A fitted model's guesses for possibly hypothetical materials (not calculations).

With ML-r2SCAN, we obtain for BiAsO2S(10-6) (No. 14) an ionization potential of 5.49 eV.
Calculations on C10H5BrO3(001) (No. 2) with ML-r2SCAN yield an ionization potential of 5.69 eV.
Calculations on TiGeO3(0001) (No. 148) with ML-r²SCAN+rVV10 yield an ionization potential of 5.65 eV.
Calculations on the (001) surface of Be7Zn7PbS16 (P-1) with ML-r2SCAN yield an ionization potential of 6.02 eV.
With ML-r²SCAN+D4, we obtain for KRb3Sc4O8(001) (No. 19) an ionization potential of 3.12 eV.
Calculations on Lu3CrO6(10-1) (No. 14) with ML-r²SCAN+rVV10 yield an ionization potential of 4.58 eV.
Calculations on Ga2C(101) (No. 96) with ML-r2SCAN yield an ionization potential of 4.65 eV.
Calculations on the (100) surface of SrS (Fm-3m) with ML-r2SCAN yield an ionization potential of 4.75 eV.
With ML-r2SCAN, we obtain for MgSc2Ge3Se5S2(13-1) (No. 12) an ionization potential of 5.08 eV.
Calculations on the (001) surface of Ba3Sn2O7 (I4/mmm) with ML-r2SCAN yield an ionization potential of 3.94 eV.
Calculations on InAlCl3(0001) (No. 148) with ML-r²SCAN+rVV10 yield an ionization potential of 5.63 eV.
Calculations on K2GaAsSb4(101) (No. 4) with ML-r2SCAN yield an ionization potential of 3.80 eV.
With ML-r2SCAN, we obtain for the (021) surface of Lu10Al5B5Te16Se4 (P21) an ionization potential of 4.59 eV.
With ML-r2SCAN, we obtain for the (111) facet of Y2O2(CO3) (No. 40) an ionization potential of 6.28 eV.
With ML-r2SCAN, we obtain for the (100) facet of Mn2O(WO4) (No. 12) an ionization potential of 4.81 eV.
With ML-r²SCAN+D4, we obtain for Se(0001) (No. 148) an ionization potential of 5.38 eV.
Calculations on the (011) surface of Th2TaVN6 (P21/c) with ML-r2SCAN yield an ionization potential of 4.72 eV.
Calculations on Zr3SbO8(20-1) (No. 1) with ML-r2SCAN yield an ionization potential of 6.21 eV.
With ML-r2SCAN, we obtain for CaN2(12-1) (No. 2) an ionization potential of 2.91 eV.
Calculations on the (111) facet of SrCaO(O2) (No. 129) with ML-r2SCAN yield an ionization potential of 3.68 eV.
Calculations on Li3CuS2(010) (No. 72) with ML-r2SCAN yield an ionization potential of 4.16 eV.
Calculations on LiNbCl6(01-12) (No. 148) with ML-r²SCAN+rVV10 yield an ionization potential of 8.10 eV.
Calculations on I3Br(001) (No. 10) with ML-r²SCAN+rVV10 yield an ionization potential of 6.32 eV.
Calculations on SnGa2SiP4(102) (No. 121) with ML-r2SCAN yield an ionization potential of 5.27 eV.